Surrogate-model predictions

1. C2/m Ni3Sn4(20-1) on top of R-3m RbHoS2(11-20): ML-predicted r2SCAN+rVV10 (remark: this method failed a lab check: work of separation) work of separation 0.9 J/m²
2. P6_3/mmc Mo2GaC(0001) on top of Cmcm Nb2B3(010): ML-predicted r2SCAN+rVV10 work of separation 4.6 J/m²
3. Fm-3m PaN(100) on Pn-3m Ag2O(100): ML-predicted r2SCAN+rVV10 (remark: this method failed a lab check: work of separation) work of separation 4.6 J/m²
4. Pnma SrSnO3(101) on I41/a BaMoO4(001): ML-predicted r2SCAN+rVV10 work of separation 1.3 J/m²
5. Y(0001) on TiO2(101) (anatase structure): ML-predicted r2SCAN+rVV10 (remark: this method failed a lab check: a work of adhesion's change between two substrates) work of separation 2.9 J/m²
6. P4_2/m La2Pd2O5(100) on top of P2_12_12_1 BaSiO3(001): ML-predicted r2SCAN+rVV10 work of separation 0.9 J/m²
7. Pbam Y4C5(010) on top of P2_1/m MoTe2(001): ML-predicted r2SCAN+rVV10 work of separation 1.6 J/m²
8. P63/mmc Ru(10-10) on I4/mmm Mn2Au(001): ML-predicted r2SCAN+rVV10 work of separation 4.3 J/m²
9. Pbcn V2C(010) on top of I4_1/a CaWO4(101): ML-predicted r2SCAN+rVV10 (remark: this method failed a lab check: work of separation) work of separation 1.7 J/m²
10. Fm-3m Al(100) on P6/mmm NdGa2(10-11): ML-predicted r2SCAN+rVV10 work of separation 2 J/m²
11. P6_3/mmc Mo2GaC(10-12) on top of R-3m RbSmO2(0001): ML-predicted r2SCAN+rVV10 (remark: this method failed a lab check: work of separation) work of separation 0.6 J/m²
12. Pm-3m LaPb3(111) on top of I4_1/amd CaCrO4(100): ML-predicted r2SCAN+rVV10 (remark: this method failed a lab check: work of separation) work of separation 1.1 J/m²
13. P6/mmm ThIr5(0001) on I4/mmm Y2BiO2(001): ML-predicted r2SCAN+rVV10 work of separation 3.6 J/m²
14. Cmcm BaPd(010) on top of C2/m BaBiO3(111): ML-predicted r2SCAN+rVV10 (remark: this method failed a lab check: work of separation) work of separation 1.9 J/m²
15. Fd-3m Si(110) on Fm-3m NiO(100): ML-predicted r2SCAN+rVV10 work of separation 1.2 J/m²
16. P21/c ZnAs2(010) on I4/mmm Nd2O2Te(103): ML-predicted r2SCAN+rVV10 work of separation 0.5 J/m²
17. Fm-3m Pd(100) on top of P4/nmm BaHCl(001): ML-predicted r2SCAN+rVV10 (remark: this method failed a lab check: work of separation) work of separation 0.8 J/m²
18. Pm-3m PaIr3(111) on top of Fm-3m SrCl2(111): ML-predicted r2SCAN+rVV10 (remark: this method failed a lab check: work of separation) work of separation 0.7 J/m²
19. P4/nmm BaHI(001) on Pmc21 ScAlN2(110) [wurtzite (10-10)]: ML-predicted r2SCAN+rVV10 work of separation 0.6 J/m²
20. Tl(0001) on TaC(110) (rock salt structure): ML-predicted r2SCAN+rVV10 (remark: this method has passed no lab check, and failed one on pairs that react) work of separation 1.9 J/m²
21. Pbcn Mo2C(111) on Pna21 BeSiN2(010): ML-predicted r2SCAN+rVV10 (remark: this method failed a lab check: work of separation) work of separation 2.6 J/m²
22. P3121 GeO2(10-11) on Pnma GeSe(100): ML-predicted r2SCAN+rVV10 work of separation 1 J/m²
23. F-43m InSb(110) on top of Pnma Sb2S3(100): ML-predicted r2SCAN+rVV10 work of separation 0.2 J/m²
24. Nb(110) on CaZrO3(001) (orthorhombic perovskite type): ML-predicted r2SCAN+rVV10 (remark: this method failed a lab check: a work of adhesion's change between two substrates) work of separation 2 J/m²
25. Fm-3m TbTe(100) on top of Pm-3m MgPd(110): ML-predicted r2SCAN+rVV10 work of separation 1.3 J/m²
26. Fd-3m YPt2(110) on top of P6_3/mcm Zr5Si3(10-10): ML-predicted r2SCAN+rVV10 work of separation 4.3 J/m²
27. Cmc21 BaZnF4(010) on Ima2 Ba2In2O5(100): ML-predicted r2SCAN+rVV10 work of separation 1 J/m²
28. I4/mmm In(101) on top of F-43m NiMnSb(110): ML-predicted r2SCAN+rVV10 work of separation 1.5 J/m²
29. La(001) on YVO4(100) (zircon structure): ML-predicted r2SCAN+rVV10 (remark: this method failed a lab check: a work of adhesion's change between two substrates) work of separation 1.6 J/m²
30. I4/mcm Cr5B3(001) on top of Pm-3m ZrRu(110): ML-predicted r2SCAN+rVV10 work of separation 4.9 J/m²
31. P63/mmc Ti3Al(0001) on P6422 TaSi2(0001): ML-predicted r2SCAN+rVV10 work of separation 5 J/m²
32. Fm-3m VN(100) on R-3m Ca2AsI(10-14): ML-predicted r2SCAN+rVV10 (remark: this method failed a lab check: work of separation) work of separation 0.9 J/m²